{"compound": "BNi₂IrTe₆", "space_group": "P-31m, trigonal", "method": "ML-r²SCAN", "enthalpy of formation [eV per atom]": -0.1}
{"compound": "Zn2HfC2", "space_group": "P63mc", "method": "ML-r²SCAN+rVV10", "enthalpy of formation [eV per atom]": -0.2}